Estimates for ideal, clean interfaces

I41md NbAs(001) on Cmcm YGe3(001) by estimated r2SCAN+rVV10 → work of separation 3.32 J/m²
B1 potassium fluoride (100)/cation-ordered rock-salt lithium orthoniobate (100) by estimated r2SCAN+rVV10 → work of separation 0.46 J/m²
B2 PrCd(100)/cubic copper(I) bromide (110) by estimated r2SCAN+rVV10 (remark: this method failed a lab check: work of separation) → work of separation 1.94 J/m²
fluorite-type PtIn2(110)/cubic cesium hexafluorogermanate (111) by estimated r2SCAN+rVV10 (remark: this method failed a lab check: work of separation) → work of separation 0.21 J/m²
cubic SrMg(110)/tetragonal Ta2Se(001) by estimated r2SCAN+rVV10 → work of separation 0.92 J/m²
marcasite-type nickel diantimonide (010)/cubic TaIr3(100) by estimated r2SCAN+rVV10 → work of separation 3.17 J/m²
MAX-phase Zr2InN(0001)/hexagonal manganese arsenide (10-11) by estimated r2SCAN+rVV10 → work of separation 3.38 J/m²
face-centered cubic rhodium(111)/tetragonal zinc tin arsenide (110) by estimated r2SCAN+rVV10 (remark: this method failed a lab check: work of separation) → work of separation 2.86 J/m²